Approximate values: calculated results with some random noise added.

Q: What is the approximate HSE binding energy (positive if they attract) (between neutral defects) for Ga on Ge's site next to interstitial O in diamond-cubic Ge (Fd-3m)? A: about -0.2 eV.
This section concerns carbon replacing aluminum complexed with an aluminum-site vacancy in alpha-Al2O3 (remark: v_Al can rearrange into a lower defect), whose binding energy (positive if they attract) (between neutral defects) in approximate HSE is 5.4 eV.
Q: What is the approximate HSE binding energy (positive if they attract) (between neutral defects) for a carbon antisite on the silicon site complexed with vanadium replacing silicon in 4H-SiC? A: -0.2 eV.
Approximate HSE puts the binding energy (positive if they attract) (between neutral defects) for Mg on Hf's site next to Si on Hf's site in monoclinic HfO2 (P21/c) (remark: the host may rearrange around Mg_Hf–Si_Hf(0)) at about 0.92 eV.
Checked the approximate HSE binding energy (positive if they attract) (between neutral defects) for fluorine replacing oxygen complexed with yttrium replacing hafnium in hafnium zirconium oxide HfZrO4 (#7, atomically ordered alloy) and got 5.3 eV.
For calcium replacing zirconium complexed with gallium replacing zirconium in baddeleyite (ZrO2) (remark: the host may rearrange around Ca_Zr–Ga_Zr(0); the host may rearrange around Ca_Zr(0)), we find the approximate HSE binding energy (positive if they attract) (between neutral defects) to be 1.09 eV.
Evaluating the binding energy (positive if they attract) (between neutral defects) for carbon replacing sulfur complexed with carbon replacing sulfur in 2H-MoS2 (#194) with approximate HSE gives about 0.73 eV.
Approximate HSE | aluminum replacing gallium complexed with silicon replacing gallium in indium gallium zinc oxide InGaZnO4 (#10, atomically ordered alloy) | binding energy (positive if they attract) (between neutral defects) | 0.03 eV
With exchange and correlation described by approximate HSE, the binding energy (positive if they attract) (between neutral defects) for magnesium replacing indium complexed with nitrogen replacing phosphorus in ZB InP is about 0.20 eV.
If you need the binding energy (positive if they attract) (between neutral defects) for gallium replacing indium complexed with interstitial oxygen in bixbyite In2O3, approximate HSE gives about 0.74 eV.
Going by approximate HSE, the binding energy (positive if they attract) (between neutral defects) for nitrogen replacing phosphorus complexed with a gallium-site vacancy in zinc blende GaP (#216) (remark: N_P–v_Ga can rearrange into a lower defect; v_Ga can rearrange into a lower defect) should be 0.00 eV.
With approximate HSE, the binding energy (positive if they attract) (between neutral defects) for magnesium replacing boron complexed with oxygen replacing nitrogen in BN (#216) is 7.13 eV.
The binding energy (positive if they attract) (between neutral defects) for C on O's site next to C on Si's site in α-quartz SiO2 (P3221), according to approximate HSE, is 2.90 eV.
